A fitted model's guesses for known or invented materials (not calculations).

ML-r2SCAN, quasi-harmonic to first order predicts that RaAm2O4 (Fd-3m) has a mean linear thermal expansion at 300 K by r2SCAN of 7.4 10⁻⁶/K.

ML-r2SCAN meta-GGA gives the (110) surface of MnY3Al4 (P4/mmm) a work function of 3.64 eV.

ML-r2SCAN+rVV10 with HSE06 band edges predicts that the monoclinic Bi₂Se₃O₁₀(110)/orthorhombic LaScO₃(001) interface, fit 2 has a valence offset (film less substrate) of -0.79 eV.

ML-r2SCAN+rVV10 with HSE06 band edges gives cubic PtSn₂(110) on top of monoclinic Al₂O₃(100) (remark: this method failed a lab check) an electron barrier of 3.04 eV.